Estimates, from a fitted model

# ML-estimated volume per atom [Å³]
WP3H9C3O3 12.04
LiH6C6 9.44
SrMnSi 23.6
Y2Te2SeO10 14.19
Co0.85Sr0.15CrO4 12.81
K4Zr4.9Sn0.1O12 14.58
Nd2Pd2Se2O5 [I4/mmm] 15.92
Cd2I8PdTl2 37.5